Estimates, from a fitted model

compound | ML-estimated volume per atom [Å³]
S₀.₉₇O₀.₀₃AlTe₂ | 28
RbBaMgO₃F | 16.3
Ba₂SnTe₃F₂ | 29
CsKF₂ | 23
GaP₄H₂₄C₆N₂O₁₄ | 9.0
Cs₂ZnO₂ [I4/mmm, #139] | 23
Ca6Ni5O15 | 11.5
YCdAsO | 18.8
Sr₃Tl₂O₆ [Pbam, #55] | 15.6
AgHgTeCl | 28
Hg₅O₄F₂ | 15.6
KAsSe₃ | 29
Sc₄SnTe₄ [C2/m, #12] | 27
Ce₃Bi₄Cl [I4/mcm, #140] | 31
K₂V₂H₂O₇ [Pbcm, #57] | 13.9
Na₆YDy₃O₉ [P2₁/c, #14] | 14.1
Ba₂Si₂PbSeO₁₀ | 15.4
CsTmO₂ | 18.0
AgReF6 | 15.7
Cl₄Cs₂I₂Pt | 33
CsRb₂BiCl₆ [C2/c, #15] | 35
BaNiB₂O₅ | 11.9
TbC₃O₅B₉H₂ | 11.2
Al0.95Er0.05F2.62O0.49H0.49 | 10.0
Li₂V₂PdO₇ | 11.9
InH₁₀C₁₆N₅ | 12.0
CuAgSc₂F₉ | 12.9
Sr₃Ga₂Sb₄ | 31
C0.7CuNd2O13.3S2Te2 | 14.0
MnV2Ag2PbO8 | 13.6
HgS₉Bi₄Pb₂ | 25
Pd(GaF₄)F [P4/n, #85] | 12.8